Approximate values from a learned model for materials that may not exist

We ran ML-r²SCAN on Mg3Ag8 (space group No. 12) and found that its ΔEf is -0.13 eV atom⁻¹.
We ran ML-r²SCAN on P in Cu at 700 K and found that its GB segregation free energy is -0.85 eV.
We ran ML-r²SCAN+rVV10 with HSE06 band edges on Ag2F (10-10) on top of BaB2Se6 (001) (remark: this method failed a lab check) and found that its n-type Schottky barrier height is 1.44 eV.
When an YRh2 (111)/CaO (100) stack is calculated with ML-r²SCAN+rVV10 (remark: this method failed a lab check), the work of separation is 1.35 J/m^2.
We ran ML-r²SCAN on BiRhO3 (space group No. 87) and found that its shear modulus is 33.5 GPa.
When MgSe2 (space group No. 96) is calculated with ML-r²SCAN, the static dielectric constant is 9.6.
When a Cr substitutional on Ti in SrTiSiO5 (space group No. 15) is calculated with ML-HSE (remark: further charges may be stable), the (0/1+) donor level above the valence band is 1.46 eV.
When a Zr3GeO8 (101)/PbS (110) stack is calculated with ML-r²SCAN+rVV10 (remark: this method failed a lab check), the work of separation is 1.00 J/m^2.
We ran an ML model of a learned potential on a-Ge-Y-O-N (cation ratio Ge:Y = 79:21, N/(N+O) = 0.07) and found that its mass density ρm is 3.97 g/cm^3.
When Si0.875Ge0.125/Si0.6875Ge0.21875Sn0.09375 on Si0.78125Ge0.21875(001) is calculated with ML-HSE06 + spin-orbit coupling (remark: this method failed a lab check), the conduction band lineup (Si0.6875Ge0.21875Sn0.09375 measured from Si0.875Ge0.125) is 0.08 eV.
When a film of RbPrSe2 (10-11) on Ba2OTe (001) is calculated with ML-r²SCAN+rVV10 with HSE06 band edges (remark: 4f levels left out), the valence band lineup (RbPrSe2 measured from Ba2OTe) is -0.74 eV.
When a Rh (111)/Sr-terminated SrMoO3 (001) stack is calculated with ML-r²SCAN+rVV10 (remark: this method failed a lab check), the work of separation is 1.61 J/m^2.
We ran ML-r²SCAN+rVV10 on a-Al0.75Ca0.18Si0.07Ox (remark: a learned potential made the glass) and found that its material density is 2.98 g/cm^3.
We ran ML-r²SCAN with HSE06 band edges on the Lu3Si5/H-terminated diamond (100) metal-semiconductor junction (remark: this method failed a lab check) and found that its n-type Schottky barrier height is 4.52 eV.
We ran ML-r²SCAN with HSE06 band edges on a vacancy on the Pa sublattice in BiPaO4 (space group No. 2) (in the growth that favours it most) (remark: further charges may be stable) and found that its formation energy with the Fermi level at midgap is 2.17 eV.
When the (010) surface of Cd2HfO4 (space group P21/c) is calculated with ML-r²SCAN+rVV10, the specific surface energy is 1.30 J/m^2.